Approximate values: calculated results with some random noise added.

Note on Si diffusing interstitially in orthorhombic HfO2 (hafnium dioxide) (Pca2_1, polar orthorhombic, q=+4): (0 1 0) in-plane migration barrier (upper bound) with approximate r2SCAN is 2.43 eV.
With exchange and correlation described by approximate r2SCAN, the binding energy E_b (> 0 is attractive) for In_Ga^0 + Sn_Ga^1+ ⇌ (In_Ga–Sn_Ga)^1+ for an In–Sn defect pair (In_Ga–Sn_Ga) in GaN (gallium(III) nitride) is 0.03 eV.
Based on approximate r2SCAN, the grain-boundary segregation free energy ΔG_seg for Na in an hcp Co matrix (T = 600 K) is estimated at about -0.76 eV.
The E_m in the (0 0 1) plane for vanadium diffusing interstitially in ZnO (zinc(II) oxide) (q=+2, unpaired electrons: 3) (remark: In r2SCAN a form with the displaced host atom further from the guest, or the host further rearranged, lies up to 0.2 eV below the lowest compact form; At the lowest form or the saddle a carrier is only weakly bound, and spreads over much of the supercell), according to approximate r2SCAN, is about 0.9 eV.
In approximate r²SCAN+rVV10 with HSE06 band edges, the E_v(bottom layer) - E_v(top layer) associated with a MoSTe/WSe2 van der Waals heterostructure (remark: this method failed a lab check: barrier for holes) is -0.63 eV.
We report the approximate HSE06 metastable charge-state transition level (3−/4−) referenced to the VBM for N on O's site next to Si on Hf's site in HfO2 (Pca21) (remark: some electrons of N_O–Si_Hf(-3) may be the host's own) as 6.3 eV.
